Estimates, from a fitted model

ML-estimated total thermal conductivity [W/(m K)]
CsZnF3 (cesium zinc fluoride): 2.01
TmNi10Ge2 (thulium nickel germanide): 10.8
Cs3Gd2I9 (cesium gadolinium iodide): 0.438
LiBaInI6: 0.470
perovskite ErScO3: 2.69
La3SnAgS7 (lanthanum tin silver sulfide): 0.89
Sr3Ag2I8 (strontium silver iodide): 0.359
TiFeSb (titanium iron antimonide): 11.9
Sr3Ir2Se7 (strontium iridium selenide) (I4/mmm): 1.42
Sr0.1Ca0.904Mg0.982Fe0.011Mn0.003C2O6 (R-3): 5.0
NaTlI2 (sodium thallium iodide): 0.369
NiGeO3 (R-3c): 10.3
Nb0.3Zr0.7N0.935 (niobium zirconium nitride): 34.4
CuLuSeO: 1.98
Eu3NO7: 2.20
Cu3BiSe4 (copper bismuth selenide): 4.34